Machine-learning estimates, not calculations

Compound & Theory & Remark & Ideal work of separation [J/m²] \\
\hline
Pnma PdSi(111) on P63/mmc Lu(10-11) & surrogate r²SCAN+rVV10 & - & 3.93 \\
Cmcm HfGe$_2$(010)/I$\bar{4}$2m Ag$_2$ZnSnS$_4$(103) & surrogate r²SCAN+rVV10 & this method failed a lab check: work of separation & 1.9 \\
Pm$\bar{3}$m ScAl$_3$(110)/Pnnm CrB$_4$(100) & surrogate r²SCAN+rVV10 & - & 4.26 \\
P6$_3$/mmc ScTe(10$\bar{1}$0)/R$\bar{3}$m Sr$_2$NI(0001) & surrogate r²SCAN+rVV10 & this method failed a lab check: work of separation & 0.56 \\